Estimated by a model fitted to DFT

Formula	Case	Theory	Fixed-charge binding energy (q = 0) [eV]
monoclinic HfO2	nearest-neighbor pair of W at a Hf site and C at an O site	ML-predicted HSE06	2.81